Within ML-r2SCAN+rVV10, bilayer V2CS2 (remark: this method failed a lab check) is found to have a work of separation of 0.401 J/m².
Within ML-r2SCAN+rVV10, Zn3SbI3 (space group #6) is found to have a hole mass of 0.35 m_e.
R-3m PtCoO2(01-12) on Imma Zn2SnO4(101) [spinel (111)] was studied in ML-r2SCAN+rVV10 with HSE06 band edges (remark: this method failed a lab check), where its electron barrier equals 0.95 eV.
the junction between BaTiO3 and SrHfO3 (substrate: LaGaO3(001)) was studied in an ML model of a dielectric-dependent hybrid+SOC (remark: this method failed a lab check), where its hole barrier from the first layer into the second equals 0.78 eV.
Within ML-r2SCAN and r2SCAN+rVV10, Mo3SeS8 (space group #1) is found to have an electronic permittivity of 9.3.
Within ML-DFT-r2SCAN, a (11-3)-oriented surface of Sb2(SO3)2(SO4) (space group #15) is found to have an ionization energy of 7.24 eV.
Within ML-r2SCAN+rVV10, Pbam Pb3O4 (110) covered by P-3m1 TiSe2 (0001) (remark: this method failed a lab check) is found to have a work of separation of 0.26 J/m².
Within ML-DFT-r2SCAN, Hg2PbO2 (space group #15) is found to have a shear modulus of 9.5 GPa.
the ThCo2Tc3 (010) surface (space group #65) was studied in ML-RPBE, where its adsorption energy of C by RPBE equals 1.32 eV.
Hg3Ga2Se6 (space group #146) was studied in ML-GW (G₀W₀@HSE06), where its predicted band gap equals 1.48 eV.
the MgBeSe2 (110) surface (space group #115) (from the bulk band edges) was studied in ML-DFT-r2SCAN, where its ionization energy equals 6.15 eV.
a-(SnO2)0.66(ZrO2)0.293(In2O3)0.047 was studied in ML-r2SCAN+rVV10 (remark: a learned potential made the glass), where its Young's modulus equals 129 GPa.
the CuP4N7 (110) surface (space group #31) was studied in ML-r2SCAN+rVV10, where its ionization energy equals 5.70 eV.
Within ML-DFT-r2SCAN, the (1-10) surface of C14H17N3S (space group P-1) (from the bulk band edges) is found to have an ionization energy of 5.15 eV.
Within ML-r2SCAN+rVV10 with HSE06 band edges, the P-6m2 MoP (10-10)/F-43m ZnTe (110) contact (remark: this method failed a lab check) is found to have an electron barrier of 1.17 eV.
The (105) surface of Sc5P4Po (space group Immm) was studied in ML-r2SCAN+rVV10, where its work function equals 3.65 eV.
Within ML-HSE06+SOC, the junction between AlAs and Al0.5625Ga0.4375As0.75P0.25 (substrate: InP(001)) (remark: this method failed a lab check) is found to have an electron barrier from the first layer into the second of 0.00 eV.
Within ML-r2SCAN+rVV10 with HSE06 band edges, the P-62m Pd2Si (10-10)/C2/m GaTe (20-1) contact (remark: this method failed a lab check) is found to have an electron barrier of 0.72 eV.
CaCu2P4O12 (space group #125) was studied in ML-DFT-r2SCAN, where its bulk modulus equals 77 GPa.
monolayer WSSe (Se side down) on Ti2CCl2 was studied in ML-r2SCAN+rVV10 with HSE06 band edges (remark: this method failed a lab check), where its electron barrier equals 1.45 eV.
The (011) surface of SeAg (space group Pnma) was studied in ML-RPBE, where its adsorption energy of OH by RPBE equals 1.11 eV.
Fm-3m Ca(111) on P-4m2 AlInP2(100) [zincblende (110)] was studied in ML-r2SCAN+rVV10 with HSE06 band edges (remark: this method failed a lab check), where its electron barrier equals 0.85 eV.
Within ML-DFT-r2SCAN, the Nb3Al2N (110) surface (space group #213) is found to have a work function of 4.07 eV.
Within an ML model of a dielectric-dependent hybrid+SOC, the junction between β-Ga1.75In0.25O3 and β-AlGa0.75In0.25O3 (substrate: β-Al0.75Ga1.25O3(010)) (remark: this method failed a lab check) is found to have an electron barrier from the first layer into the second of 0.90 eV.
Within ML-DFT-r2SCAN, crystalline Ru3Ti on amorphous HfSiO4 with 4.5 O/nm² between them (remark: a learned potential made the glass) is found to have a unrelaxed work of separation of 1.87 J/m².
In8Sn3 (space group #12) was studied in ML-DFT-r2SCAN, where its predicted band gap equals 0.00 eV.
Os (0001)/V-terminated A15-type V3Si (111) was studied in ML-r2SCAN+rVV10 (remark: this method failed a lab check), where its work of separation equals 5.06 J/m².
amorphous Sn40Ga39Zn21 oxide was studied in ML-r2SCAN+rVV10 (remark: a learned potential made the glass), where its density equals 5.99 g/cm³.
Within ML-DFT-r2SCAN, the amorphous HfO2/crystalline RuN interface, interfacial oxygen 7 nm⁻² (remark: a learned potential made the glass) is found to have a unrelaxed work of separation of 2.87 J/m².
Within ML-DFT-r2SCAN, TiNb4S4 (space group Cm) is found to have a predicted band gap of 0.00 eV.
The Sc–Ge antisite pair in Sc4GaGeN2 (space group #187) (charge: 0) was studied in ML-DFT-r2SCAN, where its energy to exchange two nearby atoms equals 4.16 eV.
GaSiTe (2L) was studied in ML-r2SCAN+rVV10 (remark: this method failed a lab check), where its work of separation equals 0.255 J/m².